# Machine-learning estimates for possibly hypothetical materials

Task: estimate the ML-r2SCAN with HSE06 band edges result for Rh vacancy in ZrRhSn (Cm) (in the growth that favours it most) (remark: further charges may be stable).
Answer: defect formation enthalpy with the Fermi energy at midgap 1.03 eV

Task: estimate the ML-r2SCAN with HSE06 band edges result for O vacancy in PdZrO4 (P-1) (in the growth that favours it most) (remark: further charges may be stable).
Answer: defect formation enthalpy with the Fermi energy at midgap 1.51 eV

Q: What does ML-r2SCAN+rVV10 with HSE06 band edges give for hydrogen in an interstitial position (H_i) in Ag2HgGeS2Se2 (C2) (in the growth that favours it most) (remark: further charges may be stable)?
A: The defect formation enthalpy with the Fermi energy at midgap is 0.86 eV.

Task: estimate the ML-r2SCAN with HSE06 band edges result for a dysprosium-on-cadmium substitution (DyCd) in KAuCdSiS4 (I-4) (in the growth that favours it most) (remark: further charges may be stable).
Answer: defect formation enthalpy with the Fermi energy at midgap 1.44 eV